Cd$_{2}$Al$_{2}$S$_{5}$ (R3m, #160) by ML-r²SCAN+rVV10 shifted to the HSE06 gap => direct absorption onset at α = 10 μm⁻¹ 4.00 eV
AgBe6Au11O24 (Cm) by ML-r²SCAN+rVV10 shifted to the HSE06 gap => direct absorption onset at α = 10 μm⁻¹ 2.26 eV
Sr$_{2}$OF$_{2}$ (I4/mmm, #139) by ML-r²SCAN shifted to the HSE06 gap => direct absorption onset at α = 10 μm⁻¹ 5.99 eV
Zn$_{30}$FeVS$_{32}$ (P4/mmm, #123) by ML-r²SCAN+U shifted to the HSE06 gap => direct absorption onset at α = 10 μm⁻¹ 4.35 eV
CsYSeTe (R3m, #160) by ML-r²SCAN+rVV10 shifted to the HSE06 gap => direct absorption onset at α = 10 μm⁻¹ 3.07 eV
FrCdCl$_{3}$ (P6$_{1}$22, #178) by ML-r²SCAN+rVV10 shifted to the HSE06 gap => direct absorption onset at α = 10 μm⁻¹ 5.82 eV
KH5P2O6 (Cc) by ML-r²SCAN shifted to the HSE06 gap => direct absorption onset at α = 10 μm⁻¹ 8.84 eV
K$_{3}$TlBr$_{4}$ (I4/mmm, #139) by ML-r²SCAN+rVV10 shifted to the HSE06 gap => direct absorption onset at α = 10 μm⁻¹ 4.38 eV